Estimated by a model fitted to DFT

Ni3Si (100)/TaAs2 (10-1) interface by ML-predicted r2SCAN+rVV10 → work of separation 3.25 J/m²